Rough figures, taken from calculations and perturbed at random

* polar orthorhombic hafnium dioxide (space group Pca2₁), interstitial Co (Coᵢ) diffusion, neutral, unpaired electrons: 1: approximate DFT-HSE06 migration barrier along [0 0 1] 1.49 eV
* wurtzite GaN (space group P63mc), C on Ga's site next to C on N's site: approximate DFT-HSE06 (1+/0) charge transition level above the VBM 0.49 eV
* α-aluminium oxide, H–Cl defect pair (Hᵢ–Cl_{O}): approximate DFT-HSE06 E_b (Cl_{O}¹⁺ + Hᵢ¹⁻ → (Cl_{O}–Hᵢ)⁰, positive means attraction) 0.56 eV
* 4H-SiC (space group P63mc), B on C's site next to vanadium (V, which isn't a vacancy) on Si's site: approximate DFT-HSE06 (remark: at or just beyond a band edge in HSE06) (1+/0) charge transition level above the VBM -0.25 eV